Output of a DFT surrogate for materials that may not exist.

ML-r2SCAN+rVV10 with HSE06 band edges run on monolayer ZrNCl on Ru(0001) (remark: this method failed a lab check) finished: n-type Schottky barrier = 0.1 eV